# Values estimated by a neural network for possibly hypothetical materials (not first-principles results)

We ran ML-r²SCAN+rVV10 on trigonal ordered Rb0.5Li2.5As (space group P3m1, No. 156) and found that its hole density of states mass is 2.1 m_e.

When tetragonal MgCdGe2As4 (space group I-4, No. 82) is calculated with ML-r2SCAN meta-GGA, the largest longitudinal g is 5 mV m/N.